These notes report only estimates from a machine-learned model of what the named methods would give, not calculations or measurements. Some random noise has been added.

The ML-predicted HSE06 functional places the complex binding energy (sum of the two neutral formation energies minus that of the neutral pair) for the Hf_i defect and interstitial Au side by side in cubic BN at 1.8 eV.
In ML-predicted HSE06, the neutral-pair binding energy associated with Si occupying one Se site next to the Fe adatom in monolayer WSe2 is 1.72 eV.
For the 1NN complex of the Mo-on-Si substitution with the N_i defect in zircon, ZrSiO4, the neutral-pair binding energy expected from ML-predicted HSE06 is 2.5 eV.
The predicted neutral-pair binding energy for a single O interstitial paired with the S-on-O substitution at nearest-neighbour distance in Hf0.5Zr0.5O2 in hafnia's polar orthorhombic form, with Hf and Zr in alternate (001) planes, using ML-predicted HSE06, is about 0.75 eV.
For a pair of adjacent defects in ZnSe comprising the Ni interstitial and C substituting for Se, ML-predicted HSE06 gives the neutral complex binding energy as 3.25 eV.
ML-predicted HSE06 predicts the binding energy for the first-neighbour pair formed by Zn on the Cu sublattice and a single Cr interstitial in cuprite Cu2O (remark: all defects neutral) to be 1.3 eV.
Note on a complex of the Cd-on-C substitution and the C interstitial at nearest-neighbour separation in C (Fd-3m): defect-pair binding energy (all species neutral, positive for attraction) with ML-predicted HSE06 is 3.0 eV.
